Machine-learning estimates, not calculations

[surrogate r2SCAN+rVV10] cubic GaN(111)A grown on CaMg₂N₂(0001): W_sep = 2.21 J/m²
[surrogate r2SCAN+rVV10] CuAl(001) grown on Cr₃C₂(001): W_sep = 3.95 J/m²
[surrogate r2SCAN+rVV10] Fe₄N(100) grown on Mg(0001): W_sep = 2.51 J/m²
[surrogate r2SCAN+rVV10] InBi(001) grown on DyNiSb(110) (remark: this method failed a lab check: work of separation): W_sep = 1.05 J/m²